Estimated by a model fitted to DFT

With surrogate r2SCAN, we obtain for Mn on the Hf site paired with a Hf vacancy in charge state -1 in HfO2 (polar orthorhombic) a migration energy of 2.67 eV. With ML-estimated HSE06, we obtain for Ti substituting for Si in the first coordination shell of one Te atom in place of a host C atom in 4H-SiC a binding energy (positive if they attract) (Te_C(0) + Ti_Si(0) → Te_C–Ti_Si(0)) of 1.15 eV. Calculations on a complex of substitutional fluorine on the oxygen sublattice and substitutional phosphorus on the aluminum sublattice in sapphire (Al2O3) with ML-HSE06 (remark: shallow levels aren't counted) yield a +3/+1 ionization level above the VBM of 4.13 eV. Calculations on Fe occupying one Ga site next to Y at a site normally held by Ga in wurtzite GaN (P63mc) with surrogate HSE06 (remark: shallow levels aren't counted) yield a +1/0 charge-state transition energy above the VBM of 0.06 eV.